Surrogate-model predictions

{"compound": "ZrO2", "space_group": "P42/nmc", "system": "Ag migration by the interstitial mechanism, tetragonal, charge +2", "method": "ML-predicted r²SCAN", "migration barrier [eV]": 1.91}
{"compound": "4H-carborundum", "space_group": "P6_3mc, hexagonal", "system": "migration of the Bi(C)–V(C) pair, q=+1", "method": "surrogate r²SCAN", "migration barrier [eV]": 5.79}